Surrogate-model predictions

## rock-salt MgO (Fm-3m), interstitial phosphorus diffusion, +5 charge state
ML-estimated HSE results
migration barrier: 3.38 eV

## cubic Y2O3, defect pair of a lithium dopant on an yttrium site and an iron dopant on an yttrium site
ML-HSE results
binding energy (positive if they attract) (Fe_Y(-1) + Li_Y(-2) → Fe_Y–Li_Y(-3)): -0.27 eV

## h-BN, defect pair of an antimony dopant on a boron site and a carbon dopant on a boron site
ML-estimated HSE results
binding energy (positive if they attract) (Fermi level at mid-gap): 0.81 eV

## sapphire (Al2O3), defect pair of a silicon dopant on an oxygen site and an iron dopant on an aluminum site
surrogate HSE results
binding energy (positive if they attract) (Fe_Al(-1) + Si_O(-2) → Fe_Al–Si_O(-3)): 0.17 eV

## wurtzite AlN, defect pair of a strontium dopant on an aluminum site and a scandium dopant on an aluminum site
estimated HSE results
remark: shallow levels aren't counted
transition level above valence band (0/-1): 1.25 eV

## B4 ZnO, defect pair of an interstitial cobalt atom and a sulfur dopant on an oxygen site
ML-predicted HSE results
remark: shallow levels aren't counted
transition level above valence band (+3/+2): 0.31 eV

## fluorite-type CaF2 (Fm-3m), V_{Ca}-mediated As_{Ca} diffusion, -1 charge state
estimated r²SCAN results
migration barrier: 1.97 eV

## wurtzite GaN (P63mc), interstitial oxygen diffusion, -2 charge state
ML-HSE results
migration barrier: 1.68 eV

## rhombohedral LaAlO3 (R-3c), Ag on Al's site next to interstitial Co
estimated HSE results
binding energy (positive if they attract) (Ag_Al(0) + Co_i(+3) → Ag_Al–Co_i(+3)): 0.62 eV

## cuprite Cu2O, defect pair of an interstitial chromium atom and a nitrogen dopant on an oxygen site
ML-predicted HSE results
remark: shallow levels aren't counted
transition level above valence band (+1/0): 1.47 eV

## c-Si, defect pair of an interstitial sodium atom and an interstitial chlorine atom
surrogate HSE results
remark: shallow levels aren't counted
transition level above valence band (+1/0): 0.86 eV

## zircon-type HfSiO4, defect pair of a lutetium dopant on a silicon site and an indium dopant on a hafnium site
estimated HSE results
binding energy (positive if they attract) (In_Hf(0) + Lu_Si(+1) → In_Hf–Lu_Si(+1)): 0.84 eV

## monoclinic HfO2 (P21/c), C on Hf's site next to interstitial Ni
ML-estimated HSE results
binding energy (positive if they attract) (Fermi level at the host's own trapped hole's level): 0.86 eV

## 4H-SiC (P63mc), defect pair of a selenium dopant on a silicon site and an arsenic dopant on a carbon site
ML-HSE results
binding energy (positive if they attract) (between neutral defects): 0.81 eV

## zinc-blende ZnTe (F-43m), interstitial gold diffusion, +1 charge state
ML-estimated r²SCAN results
migration barrier: 0.37 eV

## monoclinic ZrO2 (P21/c), defect pair of a strontium dopant on a zirconium site and an indium dopant on a zirconium site
ML-estimated HSE results
remark: shallow levels aren't counted
transition level above valence band (0/-1): 0.74 eV